Surrogate-model predictions for possibly hypothetical materials.

Task: estimate the ML-r²SCAN+rVV10 result for AsHfRbSe (space group R3m) (evaluated at temperature T = 300 K).
Answer: lattice thermal conductivity without isotope scattering 4 W m⁻¹ K⁻¹

Q: What does ML-r2SCAN give for As2In3P (space group Cmc21)?
A: The direction-averaged phonon thermal conductivity of the isotopically pure crystal at 300 K from the Boltzmann transport equation with r2SCAN is 25 W m⁻¹ K⁻¹.

Task: estimate the ML-r²SCAN+rVV10 result for zinc aluminum telluride (ZnAl2Te4) (space group I-4) (evaluated at temperature T = 300 K).
Answer: lattice thermal conductivity without isotope scattering 7 W m⁻¹ K⁻¹

Task: estimate the ML-r²SCAN+U result for FeMn2O6Re (space group R3) (evaluated at temperature T = 300 K).
Answer: lattice thermal conductivity without isotope scattering 4 W m⁻¹ K⁻¹

Task: estimate the ML-r2SCAN result for Ge4MgO18SrTi4 (space group Pmmn) (evaluated at temperature T = 300 K).
Answer: lattice thermal conductivity without isotope scattering 4 W m⁻¹ K⁻¹

Task: estimate the ML-r²SCAN+U result for Ba2CrO8P3 (space group R-3) (evaluated at temperature T = 300 K).
Answer: lattice thermal conductivity without isotope scattering 2.1 W m⁻¹ K⁻¹

Q: What does ML-r²SCAN+rVV10 give for GaCr3HfSe8 (space group R3m)?
A: The direction-averaged phonon thermal conductivity of the isotopically pure crystal at 300 K from the Boltzmann transport equation with r2SCAN is 7 W m⁻¹ K⁻¹.

Q: What does ML-r2SCAN give for Ca3TiO5 (space group P-1)?
A: The direction-averaged phonon thermal conductivity of the isotopically pure crystal at 300 K from the Boltzmann transport equation with r2SCAN is 4 W m⁻¹ K⁻¹.

Task: estimate the ML-r2SCAN result for Al2BaGeSe6 (space group P1) (evaluated at temperature T = 300 K).
Answer: lattice thermal conductivity without isotope scattering 0.7 W m⁻¹ K⁻¹

Task: estimate the ML-r²SCAN+rVV10 result for Na3S8UY3 (space group P2) (temperature: 300).
Answer: direction-averaged phonon thermal conductivity of the isotopically pure crystal at 300 K from the Boltzmann transport equation with r2SCAN 2.4 W m⁻¹ K⁻¹

Task: estimate the ML-r2SCAN result for C5H9NO3S (space group P-1) (evaluated at temperature T = 300 K).
Answer: lattice thermal conductivity without isotope scattering 1.5 W m⁻¹ K⁻¹

Q: What does ML-r²SCAN+rVV10 give for Au2BaO4Si (space group I222) (evaluated at temperature T = 300 K)?
A: The lattice thermal conductivity without isotope scattering is 1.9 W m⁻¹ K⁻¹.